Machine-learning estimates, not calculations

wurtzite ZnO [P63mc], Lu_Zn-Mo_Zn pair | ML-estimated HSE06 (remark: shallow levels aren't counted) | transition level above valence band (+4/+3): 0.38 eV
c-silicon, nitrogen substitutional paired with a vanadium interstitial defect | ML-estimated hybrid DFT (HSE06) (remark: shallow levels aren't counted) | (+1/0) donor level above the valence band: 0.54 eV
beta-Si3N4 [P63/m], nearest-neighbor pair of substitutional C on the N sublattice and a Be atom occupying a Si site | ML-predicted HSE06 (remark: shallow levels aren't counted) | transition level above valence band (-2/-3): 3.99 eV
4H-SiC, nearest-neighbor pair of tin at a carbon site and substitutional fluorine on the silicon sublattice | ML-estimated HSE06 (remark: shallow levels aren't counted) | 0/-1 charge-state transition energy above the VBM: 2.02 eV
monoclinic Ga2O3, Ag_Ga-Te_O pair | estimated HSE06 (remark: shallow levels aren't counted) | transition level above valence band (+4/+2): 1.15 eV
A-La2O3, Li_i-Li_i complex | ML-estimated HSE06 (remark: shallow levels aren't counted) | energy of the 0/-1 transition above the valence band top: 5.24 eV
cubic diamond (C), Ti on C's site next to interstitial F | ML-HSE06 (remark: shallow levels aren't counted) | transition level above valence band (0/-1): 2.03 eV
bulk 2H-MoS2, K occupying one Mo site immediately neighbouring a vacancy left by a missing S atom | surrogate HSE06 (remark: shallow levels aren't counted) | ε(0/-1) above the valence band maximum: 0.36 eV
α-quartz SiO2, substitutional B on the Si site and the Si vacancy on neighbouring sites | estimated HSE06 (remark: shallow levels aren't counted) | E(-2/-3) − E_VBM: 5.16 eV
tetragonal GeO2, complex of Zn substituting for Ge and a F atom at an interstitial site | ML-estimated HSE06 (remark: shallow levels aren't counted) | transition level above valence band (0/-1): 0.82 eV
wurtzite BeO, Cr_i interstitial beside Li in place of one Be atom | ML-predicted HSE06 (remark: shallow levels aren't counted) | E(+1/0) − E_VBM: 4.72 eV
HfZrO4 [Pc], single S atom replacing O next to substitutional N on the O site, an ordered alloy | ML-predicted HSE06 (remark: shallow levels aren't counted) | transition level above valence band (+5/+3): 1.38 eV